# Machine-learning estimates for materials that may not exist (not calculations)

ML-RPBE gives the (10-10) GeNi3Ti2 surface in #194 a H adsorption energy (RPBE) of -0.8 eV.